# Properties predicted by machine learning for possibly hypothetical materials (not simulated directly)

Compound  Symmetry  Theory  Unscreened plasma energy of free electrons [eV]
orthorhombic yttrium indium sulfide Y4In5S13  Pbam  ML-r²SCAN  1.5
monoclinic intermetallic Sc2CuMn3  C2/m  ML-r²SCAN  2.2
La2Pd4SnBi3  P-4m2  ML-r2SCAN+rVV10  3.8
orthorhombic strontium gallium antimonide SrGaSb  Pnma  ML-r2SCAN+rVV10  1.4
triclinic intermetallic MgIn2Ga  P-1  ML-r²SCAN  7.7
hexagonal barium strontium nickel silicide BaSrNi4Si2  P-6m2  ML-r²SCAN  5.1
tetragonal intermetallic Sr4Ga7Pd7Au2  P4mm  ML-r²SCAN  4.7
tetragonal Sr2Mo2Sb2P  I4/mmm  ML-r2SCAN+rVV10  2.7
monoclinic intermetallic Ni2Rh3  C2/m  ML-r²SCAN  5.3
monoclinic rhodium palladium boride RhPd3B2  C2/m  ML-r²SCAN  4.5
tetragonal intermetallic LaPdCuAl2  P4/nmm  ML-r²SCAN  4.4
V4Fe4Ni8PtRh3  P4/mmm  ML-r²SCAN  3.3
rhombohedral intermetallic Zr3Pd2Gd7  R-3m  ML-r²SCAN  2.4
tetragonal intermetallic Rh5Ir4Cu  P4/mmm  ML-r²SCAN  7.2
tetragonal YZnFeCuSn  I-4m2  ML-r²SCAN  3.1
NiRh3Al4  P4/mmm  ML-r²SCAN  4.7